# Machine-learning estimates for possibly hypothetical materials (not calculations)

amorphous Zn₁₆.₉Lu₁₃.₄Ga₁₃O₅₆.₆
functional: ML-r2SCAN+rVV10
remark: a learned potential made the glass
ΔE_f: -2.4 eV/atom

amorphous Zn₁₅.₅Ga₁₄.₃Zr₁₁O₅₉.₁
functional: ML-r2SCAN+rVV10
remark: a learned potential made the glass
ΔE_f: -2.4 eV/atom

amorphous In₂₁.₈Zn₁₆.₅Sr₆.₂O₅₅.₅
functional: ML-r2SCAN+rVV10
remark: a learned potential made the glass
ΔE_f: -1.9 eV/atom

amorphous Al₄₁.₅Si₂.₆O₃₂.₄N₂₃.₅
functional: ML-r2SCAN+rVV10
remark: a learned potential made the glass
ΔE_f: -2.4 eV/atom